Estimates, from a fitted model

# ML-estimated thermal conductivity [W/(m K)]; ML-estimated average atomic volume [Å³]; ML-estimated formation enthalpy [eV/atom]; ML-estimated Vickers hardness [GPa]
BaZnS2 = 1.41 24.4 -1.7 2.52
Ca0.5Ba0.5F2 = 3.33 16.40 -4.2 1.49
Zn4ErB3O10 = 3.31 10.96 -2.5 7.5
P4/nmm LaCaSeO = 11.5 21.6 -2.8 4.24
Ce2P3H5Se10 = 1.47 21.9 -0.66 1.91
Co0.17CuS4Sn1.83 = 1.31 20.8 -0.50 2.65
Tl2SeF4 = 0.58 19.71 -1.7 0.75
Ba2O(SeO4) = 1.59 16.67 -2.3 3.43
CrFeS = 4.59 12.94 -0.50 5.9
NaLu3TiMo2O13 = 1.90 12.34 -3.0 7.4
Pna21 Tl8SiS6 = 0.442 27.6 -0.45 0.73
V5In2Se5S6 = 2.14 19.32 -0.9 3.81
F-43m CdBr = 1.18 30.2 -0.78 0.415
MgSiN2Yb0.019Ho0.001O0.03 = 18.8 10.75 -1.4 16.7
CsBiMo2O8 = 1.12 17.30 -1.9 2.83
NiGeSe0.8S0.2 = 2.56 16.02 -0.39 6.0
Rb3Zn3Bi4 = 0.99 33.7 -0.34 0.99
CaBe2Sb2 = 7.3 21.7 -0.43 4.23
W0.7Ti0.3Ir0.98 = 28.4 14.78 -0.44 8.6
Li2Ti0.25Si0.75O3 = 3.52 10.04 -2.8 5.8
Sn(SeS3)2 = 1.65 25.4 -0.14 0.99
ZrBeZn2Te5 = 1.47 27.1 -0.69 2.47
Mg10Zr3H4O18 = 3.50 9.73 -2.9 8.6
LaNiSeO = 2.57 17.55 -2.1 3.96
Mg2Si0.79Ge0.21 = 4.09 21.4 -0.26 5.3
Ba5In2Sb6 = 0.84 36.9 -1.0 2.08
KTb(WO4)2 = 2.85 13.29 -2.7 4.37
InAsTe = 1.55 28.7 -0.28 1.93
R3 Ni2Si3Se3 = 6.1 17.53 -0.37 5.2
Cu12Ta4Se13 = 2.00 21.1 -0.51 3.01
Cs3PS4 = 0.71 33.9 -1.3 0.92
NdBiSe2S = 1.01 26.8 -1.3 1.35